Estimates for ideal, clean interfaces

surrogate r2SCAN+rVV10 predicts that a P4/mmm NbRu(101)/Pm-3m BaMoO3(100) stack has a work of separation W_sep of 3.07 J/m2.
surrogate r2SCAN+rVV10 gives a Pa-3 CoS2(100)/P4/nmm BiOBr(001) stack (remark: this method failed a lab check: work of separation) a work of separation W_sep of 0.36 J/m2.
surrogate r2SCAN+rVV10 gives a F-43m ScNiSb(110)/Pnma SrTa2O6(001) stack a work of separation W_sep of 1.32 J/m2.
surrogate r2SCAN+rVV10 predicts that a Cmcm HfSi2(010)/P6_3/m Nb3Se4(11-20) stack has a work of separation W_sep of 1.83 J/m2.
surrogate r2SCAN+rVV10 predicts that P6/mmm TiB2(10-11) on Pm-3m BaSnO3(110) (remark: this method failed a lab check: work of separation) has a work of separation W_sep of 2.89 J/m2.
surrogate r2SCAN+rVV10 predicts that a R-3m NaErS2(0001)/P-3m1 SrMg2As2(0001) stack has a work of separation W_sep of 0.59 J/m2.
surrogate r2SCAN+rVV10 predicts that a Cmcm ScGe2(021)/P6_3/mmc Mg(0001) stack has a work of separation W_sep of 1.71 J/m2.
surrogate r2SCAN+rVV10 gives CuAu(101) on NbO(110) (niobium monoxide structure) (remark: this method has passed no lab check, and failed one on pairs that react) a work of separation W_sep of 2.47 J/m2.
surrogate r2SCAN+rVV10 predicts that a Pca2_1 CoAsS(010)/Pnma Ba3GeO(010) stack has a work of separation W_sep of 1.2 J/m2.
surrogate r2SCAN+rVV10 gives a Pm-3m ScPt(111)/I222 Ag2BaSnS4(010) stack (remark: this method failed a lab check: work of separation) a work of separation W_sep of 1.74 J/m2.
surrogate r2SCAN+rVV10 predicts that a P6_3/mcm Ti5Si3(10-10)/R-3 BaSnF6(01-12) stack (remark: this method failed a lab check: work of separation) has a work of separation W_sep of 3.68 J/m2.
surrogate r2SCAN+rVV10 predicts that P4132 Nb3Al2C(110) on P63/m Ti3Se4(10-10) has a work of separation W_sep of 2.14 J/m2.
surrogate r2SCAN+rVV10 predicts that a Cmcm CaTi2O4(001)/P4_2/mnm CrO2(110) stack has a work of separation W_sep of 2.63 J/m2.
surrogate r2SCAN+rVV10 predicts that a P4_2/mnm TiO2(110)/I-42m Ag2ZnSnS4(103) stack has a work of separation W_sep of 0.4 J/m2.
surrogate r2SCAN+rVV10 gives a P6_3/mmc Hf2S(0001)/R32 Ni3Se2(01-12) stack a work of separation W_sep of 3.44 J/m2.
surrogate r2SCAN+rVV10 predicts that a P6/mmm LaZn5(11-21)/P6_3/mmc MnSb(10-10) stack has a work of separation W_sep of 1.72 J/m2.